ML-r2SCAN+rVV10 gives Fm-3m Th(110) on P3221 SiO2(10-10), fit 3 (remark: this method failed a lab check) a work of separation of 3.2 J/m².